Machine-learning estimates, not calculations

Cmc21 WP2(021) on C2/c CaGa4O7(20-1) | ML-estimated r²SCAN+rVV10 (remark: this method failed a lab check: work of separation) | separation work 1.19 J m⁻²
C2/c CaGa4O7(100) on P-3m1 AgScSe2(10-12) | ML-estimated r²SCAN+rVV10 | separation work 1.16 J m⁻²
FeAl6(001) (Cmcm) on Ta3Al2C(110) (P4_132) | ML-estimated r²SCAN+rVV10 | separation work 3.85 J m⁻²
Cmcm YGe(111) on Fm-3m MgO(100) | ML-estimated r²SCAN+rVV10 (remark: this method failed a lab check: work of separation) | separation work 0.68 J m⁻²
Zr(10-10) (P6_3/mmc) on HoHg(100) (Pm-3m) | ML-estimated r²SCAN+rVV10 | separation work 2.84 J m⁻²
Ir3Si(110) (I4/mcm) on TlCl(100) (Pm-3m) | ML-estimated r²SCAN+rVV10 (remark: this method failed a lab check: work of separation) | separation work 1.3 J m⁻²
NbTe4(110) (P4/mcc) on TiW(100) (Fd-3m) [bcc (100)] | ML-estimated r²SCAN+rVV10 | separation work 2.87 J m⁻²
Pt(111) (Fm-3m) on PbTi3O7(001) (P2_1/m) | ML-estimated r²SCAN+rVV10 (remark: this method failed a lab check: work of separation) | separation work 1.28 J m⁻²